Estimated by a model fitted to DFT

With ML-HSE06, we obtain for an Y_Sn-Al_Sn pair in rutile SnO2 (P42/mnm) a binding energy (positive if they attract) (Fermi level at the valence band's top) of 0.77 eV.
Calculations on Sc on Cu's site next to a vacancy of O in Cu2O (Pn-3m) with ML-predicted HSE06 yield a binding energy (positive if they attract) (Sc_Cu(+1) + v_O(0) → Sc_Cu–v_O(+1)) of 0.23 eV.
Calculations on interstitial Fe next to interstitial H in zinc-blende SiGe (F-43m) (an ordered alloy) with ML-predicted HSE06 yield a binding energy (positive if they attract) (Fe_i(0) + H_i(+1) → Fe_i–H_i(+1)) of 0.59 eV.
With ML-HSE06, we obtain for a Ti_Si-In_Si pair in HfSiO4 (I41/amd) (remark: shallow levels aren't counted) a transition level below conduction band (-2/-3) of 0.36 eV.
With ML-estimated HSE06, we obtain for La on Hf's site next to interstitial Mn in monoclinic HfO2 (P21/c) a binding energy (positive if they attract) (La_Hf(-1) + Mn_i(+4) → La_Hf–Mn_i(+3)) of 1.24 eV.
With estimated HSE06, we obtain for a Na_i-Se_N pair in h-BN a binding energy (positive if they attract) (Se_N(+1) + Na_i(+1) → Se_N–Na_i(+2)) of -1.05 eV.
Calculations on a Ni_i-K_Ga pair in GaAs with surrogate HSE06 yield a binding energy (positive if they attract) (K_Ga(0) + Ni_i(+1) → K_Ga–Ni_i(+1)) of 0.77 eV.
Calculations on a H_C-Al_C pair in C (Fd-3m) with estimated HSE06 yield a binding energy (positive if they attract) (Fermi level at the conduction band's bottom) of -0.27 eV.
Calculations on a Be_i-Y_Hf pair in ZrHfO4 (Pc) (ordered alloy) with surrogate HSE06 (remark: shallow levels aren't counted) yield a transition level below conduction band (+1/-1) of 1.07 eV.
Calculations on a Mn_i-In_Ga pair in GaP with surrogate HSE06 (remark: shallow levels aren't counted) yield a transition level above valence band (+1/0) of 1.27 eV.
Calculations on a Ca_Zn-Ag_In pair in ZnGaInO4 (P2/m) (ordered alloy) with ML-estimated HSE06 yield a binding energy (positive if they attract) (Ag_In(+1) + Ca_Zn(0) → Ag_In–Ca_Zn(+1)) of 0.14 eV.
With ML-estimated r2SCAN, we obtain for Te migration by the vacancy mechanism in ZnSe (F-43m) (zinc-blende, on Se's site, paired with a vacancy of Se, charge +2) a migration barrier of 1.81 eV.